Read every value below as a machine-learned estimate of what the stated method would give, not as a calculation or measurement. Some random noise has been added.

The ML-estimated HSE06 result for the defect binding energy (pair and separate parts all uncharged, positive means bound) of substitutional F on the C site paired with the Sn_Si substitutional defect at nearest-neighbour distance in SiC (F-43m) is about 1.7 eV.
Next is Fe at a site normally held by Cu and the S_O substitutional defect in adjacent positions in the cuprite Cu2O lattice (remark: all defects neutral), where ML-estimated HSE06 puts the pair binding energy at 0.2 eV.
If you need the binding energy (drop in energy from two distant neutral defects to one neutral pair) for a single W interstitial adjacent to Pd on the Zr sublattice in ZrSiO4 (I41/amd), ML-estimated HSE06 gives 7.3 eV.
Result for the 1NN complex of an extra H atom between lattice sites with O substituting for As in AlAs (F-43m), ML-estimated HSE06 level, pair binding energy (energy of the isolated neutral defects minus that of the neutral pair): 2.05 eV.
